Estimated by a model fitted to DFT

monoclinic HfO2, interstitial Fe atom directly beside the Hf interstitial; estimated HSE06; binding energy for Fe_i(0) + Hf_i(+1) → Fe_i–Hf_i(+1) 0.72 eV
wurtzite GaN, interstitial H immediately neighbouring an interstitial Mn atom; ML-HSE06; association energy for H_i(+1) + Mn_i(+3) → H_i–Mn_i(+4) -1.1 eV
Si-I, interstitial Be and C substituting for Si side by side; estimated HSE06; binding energy evaluated at mid-gap 0.54 eV
monoclinic Ga2O3, single Cl interstitial next to one Cd atom in place of a host Ga atom; surrogate HSE06; equilibrium binding energy at mid-gap 0.79 eV
zinc-blende GaAs [F-43m], Zr substituting for Ga paired with a vacant Ga site at nearest-neighbour distance; ML-estimated HSE06; binding energy (positive if they attract) (Zr_Ga(+1) + v_Ga(-2) → Zr_Ga–v_Ga(-1)) 0.8 eV
wurtzite AlN, Li at a site normally held by Al paired with one Na atom in an interstitial position at nearest-neighbour distance; ML-HSE06; binding energy (positive if they attract) (between neutral defects) 5.84 eV
α-Al2O3 [R-3c], substitutional La on the Al site in the first coordination shell of Sr substituting for Al; ML-HSE06; binding energy of the complex formed via La_Al(0) + Sr_Al(-1) → La_Al–Sr_Al(-1) 0.27 eV
zinc-blende SiC, nearest-neighbor pair of substitutional Te on the Si sublattice and Li on the C site; ML-HSE06; neutral binding energy 3.49 eV